Neural-network predictions for real and hypothetical materials (not simulated directly).

| Crystal | Space group | Theory | Average electron effective mass [m0] |
|---|---|---|---|
| caesium triiodide | Pnma | ML-r2SCAN | 4 |
| copper cadmium gallium sulfide CuCdGaS₃ | P2₁2₁2₁ | ML-r2SCAN | 0.17 |